{"compound": "orthorhombic Ca₅Cu₄H₁₂C₁₅O₈", "space_group": "P2₁2₁2₁", "method": "ML-r2SCAN+rVV10", "hole mass [m_e]": 3.07}
{"compound": "rhombohedral calcium metastannate", "space_group": "R3c", "method": "ML-r2SCAN", "energy of formation [eV/atom]": -2.48}
{"compound": "monoclinic AlTa₂As₃O₁₄", "space_group": "P2₁/c", "method": "ML-r2SCAN", "hole mass [m_e]": 8.3}
{"compound": "PdGe on 4H-SiC(0001)", "method": "ML-r2SCAN", "interface energy [J/m²]": 1.59}